ML estimates for materials that may not exist (not first-principles results).

[ML-r2SCAN+rVV10 shifted to the HSE06 gap] SrSb2S4 in P-1, #2: refractive index at a wavelength of 589 nm = 3.08
[ML-r2SCAN+U shifted to the HSE06 gap] Cs2SrCoF6 in C2/m, #12: refractive index at a wavelength of 589 nm = 1.52
[ML-r2SCAN shifted to the HSE06 gap] Ba5Nd8Mg4O21 in I4/m: refractive index at a wavelength of 589 nm = 2.01
[ML-r2SCAN+rVV10 shifted to the HSE06 gap] Na2Sr4CeHg3Te10 in P2/m: refractive index at a wavelength of 589 nm = 2.97
[ML-r2SCAN+rVV10 shifted to the HSE06 gap] C10H13ScN3O6 in P-1, #2: refractive index at a wavelength of 589 nm = 1.75
[ML-r2SCAN+U shifted to the HSE06 gap] Sr2CoTa2O8 in C2: refractive index at a wavelength of 589 nm = 2.06
[ML-r2SCAN+rVV10 shifted to the HSE06 gap] Rb2CdZnP2 in P-6m2: refractive index at a wavelength of 589 nm = 2.96
[ML-r2SCAN shifted to the HSE06 gap] KTlTeF6 in P-31c, #163: refractive index at a wavelength of 589 nm = 1.64
[ML-r2SCAN shifted to the HSE06 gap] Mg2ZrO4 in Pbam, #55: refractive index at a wavelength of 589 nm = 1.89
[ML-r2SCAN+U+rVV10 shifted to the HSE06 gap] RbCuCrF6 in C2, #5: refractive index at a wavelength of 589 nm = 1.46
[ML-r2SCAN shifted to the HSE06 gap] Be2NbN3 in C2/c, #15: refractive index at a wavelength of 589 nm = 2.96
[ML-r2SCAN+rVV10 shifted to the HSE06 gap] C5H11F4N2P in P-1, #2: refractive index at a wavelength of 589 nm = 1.61
[ML-r2SCAN shifted to the HSE06 gap] Li2B6O9F2 in Cc, #9: refractive index at a wavelength of 589 nm = 1.51
[ML-r2SCAN+rVV10 shifted to the HSE06 gap] SrAl2Se2S2 in Cccm, #66: refractive index at a wavelength of 589 nm = 2.24
[ML-r2SCAN+rVV10 shifted to the HSE06 gap] K8In2Cl5F5 in P-1, #2: refractive index at a wavelength of 589 nm = 1.71
[ML-r2SCAN+rVV10 shifted to the HSE06 gap] Pr(ClO3)3·2H2O in P212121, #19: refractive index at a wavelength of 589 nm = 1.66